{"compound": "TaSe₃(001) on a HfS₂(0001) substrate", "method": "ML-r2SCAN+rVV10", "remark": "this method failed a lab check", "ideal work of separation (W_sep) [J/m2]": 0.2}
{"compound": "AgScMo2O8", "space_group": "P1", "method": "ML-DFT-r2SCAN", "hole effective mass m_h* [m_0]": 5}
{"compound": "HfRu on a-Al₂O₃", "method": "ML-DFT-r2SCAN", "remark": "a learned potential made the glass", "work of separation W_sep without relaxation [J/m2]": 3.0}
{"compound": "GeO₂(101) (rutile structure) with a Ta(110) overlayer", "method": "ML-r2SCAN+rVV10 with HSE06 band edges", "n-type SBH [eV]": 0.4}
{"compound": "P21/c Ba3P14(010) on Cmcm AgCuS(010)", "method": "ML-r2SCAN+rVV10 with HSE06 band edges", "VBO (film relative to the substrate) [eV]": -0.8}
{"compound": "monolayer MoSi₂N₄/Ag(110)", "method": "ML-r2SCAN+rVV10", "ideal work of separation (unrelaxed) [J/m2]": 0.4}
{"compound": "Zr₃Y₆CaBa₄Te₂₂", "space_group": "P2₁/c", "method": "ML-DFT-r2SCAN", "conduction-band effective mass [m_0]": 0.9}
{"compound": "Al/B/Ba-doped ZrO₂ glass (7 cation % Al, 7 cation % B and 6 cation % Ba)", "method": "ML-r2SCAN+rVV10", "remark": "a learned potential made the glass", "modulus of elasticity [GPa]": 124}